Properties predicted by machine learning for real and hypothetical materials:

Compound	Symmetry	System	Functional	Remark	Result
Ta2NbO8	C2	Nb vacancy hopping, ion charge: 2, path: the easiest	ML-r²SCAN on a learned potential's paths	-	E_mig 2.66 eV
Lu4Zr3Zn4B2O19	P-1	-	ML-r2SCAN meta-GGA	without LO-TO splitting	maximum zone-center phonon frequency (no LO-TO splitting) 1101 cm^-1
ordered Hg0.25Zn0.75S	Pmn2_1	Zn interstitial	ML-r²SCAN+rVV10 with HSE06 band edges	further charges may be stable	(+1/0) charge transition level above the VBM 1.84 eV
IBaF2	R-3m	(11-20) surface	ML-r2SCAN meta-GGA	-	E_surf 0.21 J/m2
In0.875Al0.125As0.0625P0.9375/AlSb interface (substrate: In0.125Al0.875Sb(001))	-	-	ML-HSE06 + spin-orbit coupling	this method failed a lab check	valence band offset (first layer relative to the second layer) -0.31 eV
NdGaHf	C2/m	neutral Ga vacancy, under gallium-rich conditions	ML-r2SCAN meta-GGA	-	formation energy E_f 2.53 eV
Rb4HgSb2(0001)	R-3m	-	ML-r²SCAN+rVV10	-	E_surf 0.18 J/m2
Ti16C7N	Pmm2	(013) surface	ML-RPBE	-	O adsorption energy (RPBE) -3.34 eV
monolayer BiOBr contacted by NbS2	-	-	ML-r²SCAN+rVV10 with HSE06 band edges	this method failed a lab check	φBn 1.37 eV
AuNiBiO4	C2/c	-	ML-r²SCAN+U	-	predicted Eg 0.76 eV
Pt(001) on ZrN(001) (rock salt structure)	-	-	ML-r²SCAN+rVV10	this method failed a lab check	separation work 4.08 J/m2
LaAl0.5Sc0.5O3/AgNbO3 on KNb0.75Sb0.25O3(001)	-	-	an ML model of a dielectric-dependent hybrid + spin-orbit coupling	this method failed a lab check	valence band offset (first layer relative to the second layer) -0.88 eV